Estimates, from a fitted model

# ML-estimated modulus of elasticity [GPa]; ML-estimated Debye temperature [K]; ML-estimated bulk modulus K [gigapascals]; ML-estimated highest Raman-active frequency [THz]; ML-estimated melting temperature [kelvin]
VTbWC3: 352 520 223 23 2482
TlH2N4O4: 18.6 190 16.8 85 391
Ba0.42Ni4Sb6.97Sn5.03: 114 270 84 6.5 1022
Ti0.02V0.98C: 449 930 280 19 2998
Ga4Pb9Se25Si6Te2: 39.1 170 30.6 14 1028
Zr0.21Nb0.79Fe2: 233 450 204 10 1872
RuS1.82Se0.08: 302 530 185 14 1826
Hf0.14Ta0.86C0.94: 508 580 330 20 3853